Rough figures, taken from calculations and perturbed at random

Task: estimate the approximate hybrid DFT (HSE06) result for the N-Al pair (N_O–Al_Ga) in beta-Ga2O3.
Answer: E_bind for Al_Ga^0 + N_O^- ⇌ (Al_Ga-N_O)^- (> 0 is attractive) 0.2 eV

Task: estimate the approximate hybrid DFT (HSE06) result for the vacancy-C pair (V_B–C_N) in hexagonal BN (remark: C_N–v_B(+2) can rearrange into a lower defect; C_N–v_B(+1) can rearrange into a lower defect; C_N–v_B can rearrange into a lower defect).
Answer: transition level ε(2+/+) measured from the VBM 2.24 eV

Task: estimate the approximate hybrid DFT (HSE06) result for the Ti-N pair (Ti_Hf–N_O) in hafnon (HfSiO4).
Answer: transition level ε(-/2-) measured from the VBM 4.85 eV

Q: What does approximate hybrid DFT (HSE06) give for the W-La pair (W_Hf–La_Hf) in HfZrO4 (space group Pc) (compositionally ordered alloy)?
A: The transition level ε(0/-) measured from the VBM is 3.69 eV.

Q: What does approximate DFT (r2SCAN) give for Zn-vacancy-assisted migration of Zn-site Sn in wurtzite ZnO (space group P63mc) (neutral)?
A: The migration energy barrier Em parallel to the (0 0 1) plane is 1.04 eV.

Q: What does approximate hybrid DFT (HSE06) give for the Sr-Ge pair (Sr_Zr–Ge_Zr) in baddeleyite (ZrO2)?
A: The transition level ε(2-/4-) measured from the VBM is 3.78 eV.

Task: estimate the approximate hybrid DFT (HSE06) result for the Zn-Be pair (Zn_Al–Be_Al) in wurtzite AlN.
Answer: E_bind for Be_Al^0 + Zn_Al^0 ⇌ (Be_Al-Zn_Al)^0 (> 0 is attractive) 0.53 eV

Q: What does approximate hybrid DFT (HSE06) give for the Ca-C pair (Ca_Al–C_O) in α-Al2O3 (space group R-3c) (remark: the host may rearrange around C_O–Ca_Al(+3); C_O(+4) may not be converged)?
A: The E_bind for C_O^4+ + Ca_Al^- ⇌ (C_O-Ca_Al)^3+ (> 0 is attractive) is 3.04 eV.

Task: estimate the approximate hybrid DFT (HSE06) result for La on Ca's site next to a vacancy of Ca in CaF2 (space group Fm-3m) (remark: the host may rearrange around La_Ca–v_Ca(+1); the host may rearrange around v_Ca(0)).
Answer: E_bind for La_Ca^+ + V_Ca^0 ⇌ (La_Ca-V_Ca)^+ (> 0 is attractive) 0.17 eV

Q: What does approximate hybrid DFT (HSE06) give for As on Ge's site next to B on Ge's site in diamond-cubic Ge (space group Fd-3m)?
A: The E_bind for neutral defects (> 0 is attractive) is 1.2 eV.

Task: estimate the approximate hybrid DFT (HSE06) result for the Zr-W pair (Zr_Hf–W_Hf) in monoclinic HfO2.
Answer: E_bind for EF = Ev + Eg/2 (> 0 is attractive) 0.19 eV

Task: estimate the approximate hybrid DFT (HSE06) result for the vacancy-vacancy pair (V_O–V_Be) in bromellite (BeO).
Answer: transition level ε(+/0) measured down from the CBM 7.35 eV

Q: What does approximate hybrid DFT (HSE06) give for Si on La's site next to Si on La's site in hexagonal La2O3 (space group P-3m1)?
A: The transition level ε(2+/0) measured from the VBM is 4.2 eV.

Q: What does approximate hybrid DFT (HSE06) give for Be on Ga's site next to a vacancy of Ga in CuAu-I ordered InGaAs2 (space group P-4m2) (an ordered alloy) (remark: Be_Ga–v_Ga can rearrange into a lower defect; v_Ga can rearrange into a lower defect)?
A: The E_bind for n-type limit, EF = Ec (> 0 is attractive) is 0.1 eV.

Q: What does approximate hybrid DFT (HSE06) give for In at a substitutional site in diamond cubic Si (space group Fd-3m)?
A: The transition level ε(0/-) measured from the VBM is 0.51 eV.

Task: estimate the approximate hybrid DFT (HSE06) result for the vacancy-Si pair (V_Ga–Si_Ga) in zinc-blende GaAs (remark: v_Ga can rearrange into a lower defect).
Answer: E_bind for Si_Ga^+ + V_Ga^3- ⇌ (Si_Ga-V_Ga)^2- (> 0 is attractive) 0.77 eV

Q: What does approximate hybrid DFT (HSE06) give for the Mg-Be pair (Mg_Si–Be_Si) in 4H-SiC?
A: The E_bind for Be_Si^0 + Mg_Si^0 ⇌ (Be_Si-Mg_Si)^0 (> 0 is attractive) is 0.67 eV.

Task: estimate the approximate hybrid DFT (HSE06) result for migration of the N interstitial in zinc-blende GaP (space group F-43m) (-1 charge state).
Answer: 3D migration barrier 2.02 eV

Q: What does approximate hybrid DFT (HSE06) give for migration of the P interstitial in zinc-blende ZnTe (space group F-43m) (-1 charge state) (remark: The final single points moved r2SCAN's barrier by -0.15 eV, so it depends on the k-points, or on which electronic state a run finds)?
A: The migration energy along at least the [1 0 -1] direction is 0.87 eV.

Q: What does approximate hybrid DFT (HSE06) give for the Li-B pair (Li_Ga–B_Ga) in wurtzite GaN (space group P63mc) (remark: the host may rearrange around B_Ga–Li_Ga(+1))?
A: The transition level ε(+/0) measured from the VBM is 0.46 eV.

Q: What does approximate hybrid DFT (HSE06) give for the P-Hf pair (P_Si–Hf_Si) in α-quartz SiO2 (space group P3221)?
A: The E_bind for Hf_Si^0 + P_Si^+ ⇌ (Hf_Si-P_Si)^+ (> 0 is attractive) is 0.73 eV.

Q: What does approximate hybrid DFT (HSE06) give for the vacancy-Ga pair (V_In–Ga_In) in bixbyite In2O3?
A: The E_bind for Ga_In^0 + V_In^0 ⇌ (Ga_In-V_In)^0 (> 0 is attractive) is 0.8 eV.

Q: What does approximate hybrid DFT (HSE06) give for the vacancy-N pair (V_Al–N_O) in rhombohedral LaAlO3?
A: The transition level ε(+/3-) measured from the VBM is 2.07 eV.

Q: What does approximate hybrid DFT (HSE06) give for Ti on the Ge site in α-quartz GeO2?
A: The transition level ε(+/0) measured from the VBM is -0.45 eV.

Q: What does approximate hybrid DFT (HSE06) give for As on C's site next to Be on C's site in C (space group Fd-3m)?
A: The transition level ε(+/0) measured from the VBM is 1.81 eV.

Task: estimate the approximate hybrid DFT (HSE06) result for migration of the N interstitial in bulk 2H-WSe2 (space group P63/mmc) (neutral, unpaired electrons: 1).
Answer: migration energy barrier Em parallel to the (0 0 1) plane 2.41 eV

Task: estimate the approximate hybrid DFT (HSE06) result for migration of the Cl interstitial in tetragonal SnO (space group P4/nmm) (-1 charge state).
Answer: migration energy barrier Em parallel to the (0 0 1) plane 0.35 eV

Task: estimate the approximate hybrid DFT (HSE06) result for In on Sn's site next to a vacancy of O in rutile SnO2 (space group P42/mnm).
Answer: E_bind for neutral defects (> 0 is attractive) 3.23 eV